Machine-learning estimates, not calculations

compound & symmetry & case & method & migration enthalpy [eV] \\
\hline
CdTe & F-43m & F migration by the interstitial mechanism, zinc-blende, charge -1 & ML-estimated r2SCAN & 0.87 \\